Predictions of a model fitted to DFT for real and hypothetical materials (not simulated directly)

amorphous tantalum silicon niobium oxide (Ta₀.₇₉Si₀.₁₁Nb₀.₁O₂.₄₄₅) | ML-r2SCAN+rVV10 (remark: a learned potential made the glass) | gravimetric density 6.56 g/cm^3
amorphous lanthanum silicon oxide (Si/(La+Si) = 0.3) | ML-r2SCAN+rVV10 (remark: a learned potential made the glass) | gravimetric density 5.42 g/cm^3
a-SiLaOx (Si:La = 86:14) | ML-r2SCAN+rVV10 (remark: a learned potential made the glass) | gravimetric density 2.87 g/cm^3
amorphous Al71La29 oxynitride with 20% N | ML-r2SCAN+rVV10 (remark: a learned potential made the glass) | gravimetric density 4.31 g/cm^3
amorphous Te-Ge-Si (23 at.% Ge and 18 at.% Si, balance Te) | ML-r2SCAN+rVV10 (remark: a learned potential made the glass) | gravimetric density 4.83 g/cm^3
amorphous Ge16N36S41Te7 | ML-r2SCAN+rVV10 (remark: a learned potential made the glass) | gravimetric density 3.15 g/cm^3
amorphous strontium lanthanum calcium oxide (La/(Sr+La+Ca) = 0.35, Ca/(Sr+La+Ca) = 0.09) | ML-r2SCAN+rVV10 (remark: a learned potential made the glass) | gravimetric density 4.91 g/cm^3
amorphous B67Sr21Ge12 oxide | ML-r2SCAN+rVV10 (remark: a learned potential made the glass) | gravimetric density 3.04 g/cm^3
amorphous Se-Ge-As (32 at.% Ge and 19 at.% As, balance Se) | ML-r2SCAN+rVV10 (remark: a learned potential made the glass) | gravimetric density 4.52 g/cm^3
amorphous Fe-P-Co-Zr (21 at.% P, 11 at.% Co and 3 at.% Zr, balance Fe) | ML-DFT (r2SCAN) (remark: a learned potential made the glass) | gravimetric density 7.20 g/cm^3
amorphous titanium gallium oxide (Ti₀.₈₂Ga₀.₁₈O₁.₉₁) | ML-r2SCAN+rVV10 (remark: a learned potential made the glass) | gravimetric density 4.10 g/cm^3
amorphous Te-Ge-Sb-As (25 at.% Ge, 19 at.% Sb and 11 at.% As, balance Te) | ML-r2SCAN+rVV10 (remark: a learned potential made the glass) | gravimetric density 5.59 g/cm^3
amorphous bismuth lanthanum hafnium oxide (La/(Bi+La+Hf) = 0.32, Hf/(Bi+La+Hf) = 0.14) | ML-r2SCAN+rVV10 (remark: a learned potential made the glass) | gravimetric density 7.71 g/cm^3
amorphous Si79B15Mg6 oxide | ML-r2SCAN+rVV10 (remark: a learned potential made the glass) | gravimetric density 2.19 g/cm^3
amorphous La45Al39Hf16 oxynitride with 15% N | ML-r2SCAN+rVV10 (remark: a learned potential made the glass) | gravimetric density 5.83 g/cm^3
amorphous In91Si5Ti4 oxide | ML-r2SCAN+rVV10 (remark: a learned potential made the glass) | gravimetric density 6.58 g/cm^3
amorphous zinc tin indium germanium oxide (Sn/(Zn+Sn+In+Ge) = 0.3, In/(Zn+Sn+In+Ge) = 0.19, Ge/(Zn+Sn+In+Ge) = 0.17) | ML-r2SCAN+rVV10 (remark: a learned potential made the glass) | gravimetric density 6.03 g/cm^3
amorphous W54Zr29Ti17 oxide | ML-r2SCAN+rVV10 (remark: a learned potential made the glass) | gravimetric density 5.33 g/cm^3
amorphous Sb25Se39Zr36 | ML-r2SCAN+rVV10 (remark: a learned potential made the glass) | gravimetric density 5.85 g/cm^3
amorphous S-Te-Ge (10 at.% Te and 7 at.% Ge, balance S) | ML-r2SCAN+rVV10 (remark: a learned potential made the glass) | gravimetric density 2.63 g/cm^3
amorphous Te-Ge-Sn (16 at.% Ge and 5 at.% Sn, balance Te) | ML-r2SCAN+rVV10 (remark: a learned potential made the glass) | gravimetric density 5.59 g/cm^3
amorphous aluminum yttrium zirconium oxide (Y/(Al+Y+Zr) = 0.39, Zr/(Al+Y+Zr) = 0.06) | ML-r2SCAN+rVV10 (remark: a learned potential made the glass) | gravimetric density 4.19 g/cm^3
amorphous IGZO (In:Zn:Ga = 73:22:5) | ML-r2SCAN+rVV10 (remark: a learned potential made the glass) | gravimetric density 6.61 g/cm^3
amorphous Ca55Hf28Sb17 oxide | ML-r2SCAN+rVV10 (remark: a learned potential made the glass) | gravimetric density 5.34 g/cm^3